A fitted model's guesses for possibly hypothetical materials (not first-principles results)

According to ML-r2SCAN with HSE06 band edges, PtAl2 on Ge(111) (remark: this method failed a lab check) has a Schottky barrier Φ$_{n}$ of 0.69 eV. According to ML-r2SCAN with HSE06 band edges, ZrGe2 on AlGaAs2(110) (remark: this method failed a lab check) has a Schottky barrier Φ$_{n}$ of 0.86 eV. At the ML-r2SCAN with HSE06 band edges level, a V$_{3}$Sn/AlAs(001) Schottky junction (remark: this method failed a lab check) shows a Schottky barrier Φ$_{n}$ of 0.87 eV. According to ML-r2SCAN with HSE06 band edges, HfNi2Si2 on InGaP2(001) (remark: this method failed a lab check) has a Schottky barrier Φ$_{n}$ of 0.87 eV. According to ML-r2SCAN with HSE06 band edges, an YH$_{2}$/4H-SiC(000-1) Schottky junction (remark: this method failed a lab check) has a Schottky barrier Φ$_{n}$ of 2.28 eV. According to ML-r2SCAN with HSE06 band edges, a ZrPt$_{3}$/H-terminated diamond(001) Schottky junction (remark: this method failed a lab check) has a Schottky barrier Φ$_{n}$ of 4.75 eV. According to ML-r2SCAN with HSE06 band edges, a Zr$_{2}$Pd/AlP(110) Schottky junction (remark: this method failed a lab check) has a Schottky barrier Φ$_{n}$ of 0.45 eV. According to ML-r2SCAN with HSE06 band edges, a Zr$_{2}$Ga/SiGe(001) Schottky junction (remark: this method failed a lab check) has a Schottky barrier Φ$_{n}$ of 0.46 eV. According to ML-r2SCAN with HSE06 band edges, a Ta$_{2}$C/c-BN(001) Schottky junction (remark: this method failed a lab check) has a Schottky barrier Φ$_{n}$ of 2.81 eV. According to ML-r2SCAN with HSE06 band edges, a LaH$_{2}$/4H-SiC(0001) Schottky junction (remark: this method failed a lab check) has a Schottky barrier Φ$_{n}$ of 0.88 eV. According to ML-r2SCAN with HSE06 band edges, Ta2AlC on ZnO(10-10) (remark: this method failed a lab check) has a Schottky barrier Φ$_{n}$ of -0.20 eV. At the ML-r2SCAN with HSE06 band edges level, a TaGe$_{2}$/AlGaAs$_{2}$(110) Schottky junction (remark: this method failed a lab check) shows a Schottky barrier Φ$_{n}$ of 0.91 eV. According to ML-r2SCAN with HSE06 band edges, NbCrN on AlGaN2(10-10) (remark: this method failed a lab check) has a Schottky barrier Φ$_{n}$ of 1.73 eV. At the ML-r2SCAN with HSE06 band edges level, Ta2Co on AlGaSb2(110) (remark: this method failed a lab check) shows a Schottky barrier Φ$_{n}$ of 0.40 eV. According to ML-r2SCAN with HSE06 band edges, an YGa$_{2}$/Si(001) Schottky junction, with segregated Ti (remark: this method failed a lab check) has a Schottky barrier Φ$_{n}$ of 0.23 eV. According to ML-r2SCAN with HSE06 band edges, a HfB$_{2}$/Ge(110) Schottky junction (remark: this method failed a lab check) has a Schottky barrier Φ$_{n}$ of 0.46 eV.